Surrogate-model predictions

With ML-estimated r²SCAN+rVV10, we obtain for P63/mmc Zr(10-10) on Pnma Ni3B(001) a separation work of 5.72 J/m².
Calculations on Y2C (10-14)/Ti2GaC (0001) with ML-estimated r²SCAN+rVV10 yield a separation work of 2.68 J/m².
Calculations on MgGeO3 (110)/AgGaS2 (101) with ML-estimated r²SCAN+rVV10 yield a separation work of 0.71 J/m².
With ML-estimated r²SCAN+rVV10, we obtain for NbGa3 (001)/TiAl (110) a separation work of 3.05 J/m².